Approximate values from a learned model for possibly hypothetical materials (not simulated directly).

compound	space group	case	method	remark	result
Y3CoPt2In2Ge	C2/m	-	ML-r²SCAN	-	resistivity scaling figure of merit ρλ for the best axis 17 ×10⁻¹⁶ Ω m²
TiCu2Se3	#12	Ni substituting for Ti, in the growth that favours it most	ML-r²SCAN with HSE06 band edges	further charges may be stable	formation energy E_f of the defect with charge -1 for a Fermi level at the top of the valence band 1.4 eV
TlInB2O6	#148	-	ML-r²SCAN	-	ΔE(VB1–VB2) 0.12 eV
Li2PdAs2O7	Imma	-	ML-r²SCAN	-	ionic dielectric constant ε_ion 2.9
Ag3Ta3Hf2TeS12	#143	-	ML-r²SCAN	-	ωLO,max at Γ 400 cm^-1
C2H2F3NO	#19	-	ML-r²SCAN + spin-orbit coupling	-	SOC-corrected r2SCAN band gap 5.6 eV
GaEr3S6	P21/m	-	ML-r²SCAN shifted to the HSE06 gap	-	zero-frequency electronic birefringence Δn(0) 0.04
Os2NbSc	#123	-	ML-r²SCAN	-	incompressibility K 233 GPa
AlRu5Sc2B2	#127	-	ML-r²SCAN	-	C66 113 GPa
ordered Sc3In0.5Ga0.5	#123	-	ML-r²SCAN	-	ε″ (interband, 3 eV) 9
Ni3Ti6ON2	#12	-	ML-r²SCAN	-	shear-wave speed cs 4.0 km/s
ordered Mg0.5Zn0.5Po	#122	-	ML-r²SCAN	-	polaron binding energy for holes 13 meV
La6AsSe3S2	#12	-	ML-r²SCAN+rVV10	-	reflectivity (633 nm) 19 %
CoNiRbF6	#74	-	ML-r²SCAN+U	-	universal anisotropy index A^U 1.0
NbHSe2	#160	-	ML-r²SCAN+rVV10	-	C13 18 GPa
Li4NiP2O7F2	#74	-	ML-r²SCAN+U shifted to the HSE06 gap	-	refractive index at 589 nm 1.6
(110)-oriented ordered Cd0.5Zn0.5Se surface	#122	from the bulk band edges	ML-r²SCAN+rVV10	-	EA 4.6 eV
RuLaCa2Eu	#99	-	ML-r²SCAN	-	transverse contraction ratio 0.26
Ga7CuAg4	#164	-	ML-r²SCAN	-	reflectivity (650 nm) 81 %
Ru2Te3	#12	-	ML-r²SCAN+rVV10	-	R at the reflectance dip 45 %
NiSiF6	#148	-	ML-r²SCAN+U	-	phonon free energy Fph(600 K) -35 meV atom⁻¹
V4CoS8	#8	-	ML-r²SCAN+U	-	saturation magnetic polarisation Js 0.13 T
LaSbO4	Fm-3	-	ML-r²SCAN	-	mean LO phonon frequency ωLO 61 meV
MnCoNaRbSe3	#5	Rb-on-Mn antisite defect, in the growth that favours it most	ML-r²SCAN with HSE06 band edges	further charges may be stable	formation energy E_f of the defect with charge +1 for a Fermi level at the top of the valence band 1.4 eV
BeCu3Te4	#215	-	ML-r²SCAN	-	lowest energy among non-FM spin configurations, referenced to FM 2 meV per magnetic atom
CuLiO2	#87	at 300 K	ML-r²SCAN+U	-	constant-volume heat capacity 3.2 MJ/(m³ K)
ordered Mg0.5Cd0.5S	#33	-	ML-r²SCAN	-	Debye temp. (from avg. phonon frequency) 404 K
Ca2ErSi12B2Ir15	Immm	-	ML-r²SCAN	-	Drude plasma energy (maximum over directions) 4.3 eV
AgYBaSe2S	#63	-	ML-r²SCAN	-	predicted smallest direct gap 2.1 eV
CdCa6As2	#121	-	ML-r²SCAN	-	reflectivity (633 nm) 37 %
TiWFeO6	#149	-	ML-r²SCAN	-	Debye temp. (from avg. phonon frequency) 717 K
AuLa2Rb3S4	#10	-	ML-r²SCAN+rVV10	-	C66 20 GPa